Machine-learning estimates, not calculations

C2/m Al2O3(100) on F-43m HoNiSb(110) | ML-predicted r2SCAN+rVV10 | W_sep 0.67 J m-2
I4/mmm Mn2Au(110) on I41/amd BaCu2O2(001) | ML-predicted r2SCAN+rVV10 (remark: this method failed a lab check: work of separation) | W_sep 1.24 J m-2
cubic CoAl(110)/hexagonal TaSi2(0001) | ML-predicted r2SCAN+rVV10 | W_sep 4.19 J m-2
Cmce CoGe2(110) on P212121 BaSiO3(001) | ML-predicted r2SCAN+rVV10 (remark: this method failed a lab check: work of separation) | W_sep 0.88 J m-2
I41/amd Sn(110) on R-3m Cs2O(10-14) | ML-predicted r2SCAN+rVV10 (remark: this method failed a lab check: work of separation) | W_sep 0.83 J m-2
rhombohedral CaGa2As2(10-14)/orthorhombic AlGaN2(010) [wurtzite (10-10)] | ML-predicted r2SCAN+rVV10 | W_sep 1.09 J m-2
CoAl(110) on TiO2(001) (anatase structure) | ML-predicted r2SCAN+rVV10 (remark: this method failed a lab check: a work of adhesion's change between two substrates) | W_sep 1.4 J m-2
bcc Na(110)/A15 Nb3Au(110) | ML-predicted r2SCAN+rVV10 | W_sep 1.39 J m-2
rock-salt TbTe(100)/cubic TaC(100) | ML-predicted r2SCAN+rVV10 | W_sep 1.21 J m-2
tetragonal Sn(101)/hexagonal Ru2B3(10-11) | ML-predicted r2SCAN+rVV10 | W_sep 2.33 J m-2
TiAl(101) on top of zinc blende-structured SiC(110) | ML-predicted r2SCAN+rVV10 (remark: this method failed its lab check) | W_sep 3.46 J m-2
α-Ti2Se(010)/bcc Ta(100) | ML-predicted r2SCAN+rVV10 | W_sep 3.66 J m-2
C2/m Pt3Si(110) on I4/mmm TiAl3(001) | ML-predicted r2SCAN+rVV10 | W_sep 4.13 J m-2
I41/amd MoB(001) on P4/nmm SnO(001) | ML-predicted r2SCAN+rVV10 (remark: this method failed a lab check: work of separation) | W_sep 1.26 J m-2
TiSi2(001) [Fddd]/cubic YSe(100) | ML-predicted r2SCAN+rVV10 | W_sep 1.77 J m-2
Cmcm NbB(001) on P6/mmm AlB2(10-11) | ML-predicted r2SCAN+rVV10 | W_sep 3.42 J m-2